{"compound": "Al₁₀Co₅GdTi₄", "space_group": "R3̄m, rhombohedral", "method": "ML-DFT-r2SCAN", "N(E_F) [per eV per atom]": 0.493}
{"compound": "MoSe₁₆W₇", "space_group": "P3, trigonal", "method": "ML-DFT-r2SCAN", "square of the largest thickness-shear coupling factor k [%]": 0.1}
{"compound": "Mg(0001)/BaO(001) interface", "method": "ML-r2SCAN+rVV10", "remark": "this method failed a lab check", "Young–Dupré contact angle [deg]": 96}
{"compound": "F₆KN", "space_group": "R3̄, rhombohedral", "method": "ML-DFT-r2SCAN", "maximum phonon gap width Δω_max [cm^-1]": 245}
{"compound": "ZrAuGaTe", "space_group": "Pmmm", "method": "ML-DFT-r2SCAN", "wavelength of the reflectance dip [nm]": 544}
{"compound": "RbCd(CO2)3", "space_group": "R3", "method": "ML-DFT-r2SCAN", "elastic constant C12 [GPa]": 34}
{"compound": "GaNaTe₂", "space_group": "P3m1, trigonal", "method": "ML-r2SCAN+rVV10", "imaginary part of the relative permittivity at 633 nm": 2.5}
{"compound": "Al₃SrZn₂", "space_group": "P6/mmm, hexagonal", "method": "ML-DFT-r2SCAN", "intensity reflection coefficient at 650 nm [%]": 66.2}
{"compound": "Ag₂S₃SiSrTe", "space_group": "P1, triclinic", "method": "ML-r2SCAN+rVV10 and r2SCAN", "largest longitudinal component of the piezoelectric stress tensor in any direction [C/m²]": 0.65}
{"compound": "AsC₂Cr₄Zn", "space_group": "P6̄m2, hexagonal", "method": "ML-DFT-r2SCAN", "transverse elastic wave velocity v_t [km s⁻¹]": 3.63}
{"compound": "Ga₃Zn₂", "space_group": "Fdd2, orthorhombic", "method": "ML-DFT-r2SCAN", "atomic volume [Å³ per atom]": 16.7}
{"compound": "Ag₃BaPSb₂Se₉", "space_group": "P1̄, triclinic", "method": "ML-r2SCAN+rVV10", "transverse elastic wave velocity v_t [km s⁻¹]": 1.40}
{"compound": "Ba₂HoO₆Re", "space_group": "Fm3̄m, cubic", "method": "ML-DFT-r2SCAN", "remark": "4f moments left out", "current spin polarisation P [%]": 100}
{"compound": "GaLaSr₂Te₅", "space_group": "Cmc2₁, orthorhombic", "method": "ML-r2SCAN+rVV10", "hole DOS mass m_dh [m₀]": 1.41}
{"compound": "Sb₄Sr₄Ti", "space_group": "P4₂/nmc, tetragonal", "method": "ML-r2SCAN+rVV10", "elastic constant C44 [GPa]": 16.5}
{"compound": "AsCeScSe", "space_group": "Ama2, orthorhombic", "method": "ML-DFT-r2SCAN", "Im ε_inter at ħω = 1.5 eV": 5.57}